Estimates for ideal, clean interfaces

[surrogate r²SCAN+rVV10] Im-3m Li(110) on Cmcm YGe3(010): work of separation (WoS) = 2.22 J m⁻²
[surrogate r²SCAN+rVV10] B1 LiH(100) with a monoclinic HfSe3(001) overlayer: work of separation (WoS) = 0.41 J m⁻²
[surrogate r²SCAN+rVV10] hexagonal NbN(10-11) with a Co2Si-type Ni2Ge(100) overlayer: work of separation (WoS) = 3.74 J m⁻²
[surrogate r²SCAN+rVV10] La(111)/TaC(001) interface (remark: this method has passed no lab check, and failed one on pairs that react): interfacial cleavage energy = 2.52 J m⁻²
[surrogate r²SCAN+rVV10] Fm-3m LaS(100) on I-4 Zr3Te(100): work of separation (WoS) = 1.73 J m⁻²
[surrogate r²SCAN+rVV10] AgMg(110)/MgF2(100) interface (remark: this method failed a lab check: a work of adhesion's change between two substrates): interfacial cleavage energy = 0.43 J m⁻²
[surrogate r²SCAN+rVV10] orthorhombic Ca3SiO(110) with a hexagonal MnBi(10-10) overlayer (remark: this method failed a lab check: work of separation): work of separation (WoS) = 1.08 J m⁻²
[surrogate r²SCAN+rVV10] I4/mcm Ta2Ni(110) on Pm-3m HoRh(110): work of separation (WoS) = 3.91 J m⁻²
[surrogate r²SCAN+rVV10] Pm-3m LaSn3(100) on Fm-3m SrF2(111) (remark: this method failed a lab check: work of separation): work of separation (WoS) = 0.55 J m⁻²
[surrogate r²SCAN+rVV10] hexagonal Be(0001) with a bcc Cr(111) overlayer: work of separation (WoS) = 3.35 J m⁻²
[surrogate r²SCAN+rVV10] cubic SrTl(110) with an inverse perovskite Ti3InN(111) overlayer: work of separation (WoS) = 1.86 J m⁻²
[surrogate r²SCAN+rVV10] B1 ThSe(100) with a tetragonal Ti5Te4(110) overlayer: work of separation (WoS) = 0.69 J m⁻²
[surrogate r²SCAN+rVV10] R-3m RbTbSe2(10-11) on P63mc ZnO(10-10): work of separation (WoS) = 0.59 J m⁻²
[surrogate r²SCAN+rVV10] cubic K2Pt(111) with a tetragonal TiAl3(101) overlayer (remark: this method failed a lab check: work of separation): work of separation (WoS) = 1.89 J m⁻²
[surrogate r²SCAN+rVV10] P6/mmm MgB2(10-10) on Pnma NiSi(001): work of separation (WoS) = 3.15 J m⁻²
[surrogate r²SCAN+rVV10] Pm-3m Sc3InN(110) on P4/nmm AgLaOS(001) (remark: this method failed a lab check: work of separation): work of separation (WoS) = 2.7 J m⁻²
[surrogate r²SCAN+rVV10] CuAu(101) on B-ended ReB2(0001) (rhenium diboride structure) (remark: this method has passed no lab check, and failed one on pairs that react): interfacial cleavage energy = 2.05 J m⁻²
[surrogate r²SCAN+rVV10] cubic PdCu3(110) with a cubic SrTl(100) overlayer: work of separation (WoS) = 2.5 J m⁻²
[surrogate r²SCAN+rVV10] orthorhombic BaZnOS(010) with a hexagonal Ti(10-10) overlayer (remark: this method failed a lab check: work of separation): work of separation (WoS) = 1.33 J m⁻²
[surrogate r²SCAN+rVV10] B2 TbZn(110) with a cubic HoTl(110) overlayer: work of separation (WoS) = 2.48 J m⁻²
[surrogate r²SCAN+rVV10] orthorhombic MgTe2O5(010) with a 1T-PtTe2(0001) overlayer (remark: this method failed a lab check: work of separation): work of separation (WoS) = 0.35 J m⁻²
[surrogate r²SCAN+rVV10] rutile-type CoF2(101) with an orthorhombic VB(010) overlayer (remark: this method failed a lab check: work of separation): work of separation (WoS) = 2.66 J m⁻²
[surrogate r²SCAN+rVV10] orthorhombic ZrSi(111) with a cubic TiN(100) overlayer: work of separation (WoS) = 1.41 J m⁻²
[surrogate r²SCAN+rVV10] hexagonal MoC(10-10) with a tetragonal Ni2B(101) overlayer: work of separation (WoS) = 4.54 J m⁻²